Predictions of a model fitted to DFT for real and hypothetical materials

Au₅Bi₈Na (I4/mmm) was studied in ML-r²SCAN+rVV10, where its N(EF) equals 0.41 per eV per atom.
Ni₃Y₄Ge₈ (Pmm2) was studied in ML-r²SCAN, where its electronic density of states at the Fermi level N(EF) equals 0.36 per eV per atom.